## CoVNO5 (space group Pmn21)
ML-r2SCAN+U+rVV10 shifted to the HSE06 gap results
refractive index at 589 nm: 2.23